* Sc2Ni6Si in P-3m1, (01-12) surface: ML-r2SCAN meta-GGA workfunction 4.2 eV
* C9H4MnN2O4 in #14: ML-r²SCAN+rVV10 mh 21 m_e
* YSr16Si7O31F in #160: ML-r²SCAN0 predicted VBM–CBM gap 7.1 eV
* Rb6IBr5 in C2/m: ML-HSE06 hybrid DFT predicted VBM–CBM gap 5.2 eV
* La2AlCrO6 in #12: ML-r²SCAN+U (remark: without LO-TO splitting) ω_max(Γ) 759 cm-1
* DyCrS3 in #62, single Cr ↔ Dy site swap, charge: 0: ML-r2SCAN meta-GGA total energy change on exchanging the positions of two nearby atoms 2.8 eV
* Cd2InSb5 in #12: ML-rev-vdW-DF2 formation enthalpy 0.1 eV atom⁻¹
* titanium zinc oxide glass (Ti0.66Zn0.34O1.66): ML-r²SCAN+rVV10 (remark: a learned potential made the glass) energy of formation from the elements -2.9 eV atom⁻¹